Values estimated by a neural network for known or invented materials:

With ML-r2SCAN meta-GGA, we obtain for orthorhombic Sc6Ir5Ag [Immm] an interband ε2 at 1.25 eV of 34.
Calculations on orthorhombic HfP2 [Pnma] with ML-r2SCAN meta-GGA yield an interband ε2 at 1.25 eV of 18.
Calculations on monoclinic FrYP2O7 [P21/c] with ML-r2SCAN meta-GGA yield a spacing of the two lowest CBs of 0.8 eV.
Calculations on tetragonal CoCu2O2 [I41/amd] with ML-r²SCAN+U yield a net magnetic moment μ of 0.00 Bohr magnetons per atom.
With ML-r2SCAN meta-GGA, we obtain for λ-SmBO3 a Debye temperature θD from the average phonon frequency of 964 K.
With ML-r²SCAN+rVV10 with HSE06 band edges, we obtain for substitutional Cl on the O site in monoclinic ZnAs2O4 [P21/c] (at the defect's most favorable μ limit) (remark: further charges may be stable) an E_form at the VBM (q = -1) of 5.5 eV.
Calculations on triclinic Ag16Bi8Al8OSe31 [P1] with ML-r2SCAN meta-GGA yield a net magnetic moment μ of 0.00 Bohr magnetons per atom.
With ML-r2SCAN meta-GGA, we obtain for hexagonal Y3RhZn3Si2 [P-62m] a Debye temperature (ΘD) of 356 K.
With ML-r2SCAN meta-GGA, we obtain for cubic NbIrCuAu [F-43m] a bulk modulus of elasticity of 221 GPa.
With ML-r2SCAN meta-GGA, we obtain for hexagonal V4GaC2Te [P-6m2] a R(633 nm) of 52 %.
Calculations on the interface between Na(110) and tugarinovite-type WO2(100) with ML-r²SCAN+rVV10 yield a vertical distance across the interface of 1.5 angstrom.
Calculations on triclinic CsRb2La3Zn3Se9 [P1] with ML-r²SCAN+rVV10 shifted to the HSE06 gap yield a direct absorption coefficient at 589 nm of 0 per μm.
Calculations on monoclinic As5Te7Br [Cm] with ML-r²SCAN+rVV10 shifted to the HSE06 gap yield an estimated absorption onset relative to the band gap of 0.22 eV.
Calculations on triclinic HfZr3SiSn3O16 [P-1] with ML-r2SCAN meta-GGA yield a highest LO phonon frequency at Γ of 908 cm⁻¹.
With ML-r²SCAN+rVV10, we obtain for I-4 Cu2ZnSnS4(100) on R-3m YOF(0001) an interface dipole of 0.1 eV.
With ML-r2SCAN meta-GGA, we obtain for tetragonal Ta2FeMnRh2Zn2 [P-4m2] a light transmittance τv of a 10 nm layer of 22 %.
With ML-r2SCAN meta-GGA, we obtain for orthorhombic Na2Ce2Ge3 [Cmcm] a volume of 25 Å³/atom.
Calculations on monoclinic Zr3Be2Se2S6 [P21/c] with ML-r²SCAN and r²SCAN+rVV10 yield a RI of 2.9.
With ML-r2SCAN meta-GGA, we obtain for Sc3Ni [P42/mnm] a LSPR quality factor −ε′/ε″ (λ = 633 nm) of 0.1.
With ML-r²SCAN+U, we obtain for triclinic BaV3O8 [P-1] (T = 300 K) a lattice contribution to the thermal diffusivity of 0.9 mm²/s.
Calculations on Mg8Zn2Au7 [P4/mmm] with ML-r2SCAN meta-GGA yield a minimum plasma frequency of 7.4 eV.
Calculations on LaCa2MgSr4 [R-3m] with ML-r2SCAN meta-GGA yield an imaginary part of the dielectric constant at a wavelength of 633 nm of 8.
With ML-r2SCAN meta-GGA, we obtain for Pd9ZnAl2 [P4/mmm] an atomisation energy per atom of 4.3 eV atom⁻¹.
Calculations on hexagonal SrZnOTe [P63mc] with ML-r²SCAN+rVV10 and r²SCAN yield a maximum polar LO phonon wavenumber of 584 cm⁻¹.